ML estimates for possibly hypothetical materials

Calculations on monolayer BiOBr on Ir(111) with ML-r²SCAN+rVV10 with HSE06 band edges (remark: this method failed a lab check) yield an n-type Schottky barrier of 0.02 eV.
Calculations on Mg5 Rh1 (Cmmm) with ML-DFT (r2SCAN) yield a plasma energy ħω_p of 5.49 eV.
Calculations on a single C ↔ Mo site swap in molybdenum monocarbide (P-6m2) (charge: 0) with ML-DFT (r2SCAN) yield a swap energy ΔE<sub>swap</sub> for two nearby atoms of 14.21 eV.
Calculations on Bi3 Cl4 Dy1 O4 (P4mm) with ML-r²SCAN+rVV10 yield a valence-band hole effective mass of 1.60 m0.